## VCr2 in P-3m1
ML-PBEsol results
intrinsic resistivity at 300 K: 10.9 μΩ-cm